Ga10Sb15Te12Se63 glass was studied in ML-r2SCAN+rVV10 (remark: a learned potential made the glass), where its elastic modulus equals 20.2 GPa.

Within ML-r2SCAN+rVV10, 36HfO2·33ZrO2·31SrO glass (remark: a learned potential made the glass) is found to have an elastic modulus of 102 GPa.

Ge17Sb36Te47 glass was studied in ML-r2SCAN+rVV10 (remark: a learned potential made the glass), where its elastic modulus equals 24.4 GPa.

amorphous W81Mo11B8 was studied in ML-r2SCAN (remark: a learned potential made the glass; the modulus is about 15% above a fully relaxed glass's), where its elastic modulus equals 232 GPa.

Within ML-r2SCAN, La62Zr21Mg7B10 glass (remark: a learned potential made the glass; the modulus is about 15% above a fully relaxed glass's) is found to have an elastic modulus of 32.0 GPa.

Within ML-r2SCAN+rVV10, 63BaO·37TiO2 glass (remark: a learned potential made the glass) is found to have an elastic modulus of 49.6 GPa.

Within ML-r2SCAN, Ti39Ta29Zr9Si23 glass (remark: a learned potential made the glass; the modulus is about 15% above a fully relaxed glass's) is found to have an elastic modulus of 141 GPa.

Si0.55B0.45O0.727N0.699 glass was studied in ML-r2SCAN+rVV10 (remark: a learned potential made the glass), where its elastic modulus equals 112 GPa.

Within ML-r2SCAN+rVV10, amorphous Ag68Al17Nb15 oxide (remark: a learned potential made the glass) is found to have an elastic modulus of 67 GPa.

Co58Ni42 glass was studied in ML-r2SCAN (remark: a learned potential made the glass; the modulus is about 15% above a fully relaxed glass's), where its elastic modulus equals 145 GPa.

Nb5N4O91 glass (density 3.354 g/cm³) was studied in ML-r2SCAN+rVV10 (remark: a learned potential made the glass), where its elastic modulus equals 330 GPa.

Ge22Si9Sb8Se61 glass was studied in ML-r2SCAN+rVV10 (remark: a learned potential made the glass), where its elastic modulus equals 18.3 GPa.

Co57Hf20B23 glass was studied in ML-r2SCAN (remark: a learned potential made the glass; the modulus is about 15% above a fully relaxed glass's), where its elastic modulus equals 175 GPa.

amorphous B60As25Hf15 oxide was studied in ML-r2SCAN+rVV10 (remark: a learned potential made the glass), where its elastic modulus equals 46.1 GPa.

Within ML-r2SCAN+rVV10, Ta0.59Y0.32Zr0.09O1.5N0.423 glass (remark: a learned potential made the glass) is found to have an elastic modulus of 119 GPa.

68.4TiO2·26.3SiO2·5.3La2O3 glass was studied in ML-r2SCAN+rVV10 (remark: a learned potential made the glass), where its elastic modulus equals 98 GPa.

amorphous Si32Ti29Bi24Al15 oxide was studied in ML-r2SCAN+rVV10 (remark: a learned potential made the glass), where its elastic modulus equals 75 GPa.

Within ML-r2SCAN, Ni42Al34Si5N19 glass (remark: a learned potential made the glass; the modulus is about 15% above a fully relaxed glass's) is found to have an elastic modulus of 153 GPa.

Y28C21O8H43 glass (density 2.788 g/cm³) was studied in ML-r2SCAN+rVV10 (remark: a learned potential made the glass), where its elastic modulus equals 184 GPa.

Si47B53 glass (density 2.977 g/cm³) was studied in ML-r2SCAN+rVV10 (remark: a learned potential made the glass), where its elastic modulus equals 250 GPa.

Al12Si65B23 glass (density 2.175 g/cm³) was studied in ML-r2SCAN+rVV10 (remark: a learned potential made the glass), where its elastic modulus equals 116 GPa.

38B2O3·45SiO2·17.1Y2O3 glass was studied in ML-r2SCAN+rVV10 (remark: a learned potential made the glass), where its elastic modulus equals 64 GPa.

Within ML-r2SCAN+rVV10, amorphous P68Si32 oxide (remark: a learned potential made the glass) is found to have an elastic modulus of 55 GPa.

Ge26Te48Se26 glass was studied in ML-r2SCAN+rVV10 (remark: a learned potential made the glass), where its elastic modulus equals 18.1 GPa.

40.8La2O3·39.4SiO2·19.7PbO glass was studied in ML-r2SCAN+rVV10 (remark: a learned potential made the glass), where its elastic modulus equals 68 GPa.

69.3ZrO2·30.7Ta2O5 glass was studied in ML-r2SCAN+rVV10 (remark: a learned potential made the glass), where its elastic modulus equals 116 GPa.

Within ML-r2SCAN+rVV10, amorphous Al51Ge36Ti13 oxynitride with 50% N (remark: a learned potential made the glass) is found to have an elastic modulus of 155 GPa.

36.8Ga2O3·34.2In2O3·29.1GeO2 glass was studied in ML-r2SCAN+rVV10 (remark: a learned potential made the glass), where its elastic modulus equals 104 GPa.

Ge26Se42S32 glass was studied in ML-r2SCAN+rVV10 (remark: a learned potential made the glass), where its elastic modulus equals 12.8 GPa.

29.7Al2O3·55.1SiO2·15.2La2O3 glass was studied in ML-r2SCAN+rVV10 (remark: a learned potential made the glass), where its elastic modulus equals 88 GPa.

50.3SrO·22.7Al2O3·22.1GeO2·4.9SnO2 glass was studied in ML-r2SCAN+rVV10 (remark: a learned potential made the glass), where its elastic modulus equals 74 GPa.

Within ML-r2SCAN+rVV10, amorphous Si26Sb12Nb62 (remark: a learned potential made the glass) is found to have an elastic modulus of 154 GPa.